Neural-network predictions for materials that may not exist

ML-DFT (r2SCAN) predicts that ScAl$_8$Fe$_5$Re$_5$Ge (P3m1) has a minimum unscreened plasma energy over polarizations of 1.4 eV.
ML-DFT (r2SCAN) predicts that Cu$_5$AuAg$_2$ (Pbam) has a minimum unscreened plasma energy over polarizations of 7.7 eV.
ML-DFT (r2SCAN) predicts that Ba$_8$Sr$_6$Pt (R$\bar{3}$) has a minimum unscreened plasma energy over polarizations of 1.4 eV.
ML-DFT (r2SCAN) predicts that Ti2IrPd (Cmcm) has a minimum unscreened plasma energy over polarizations of 2.5 eV.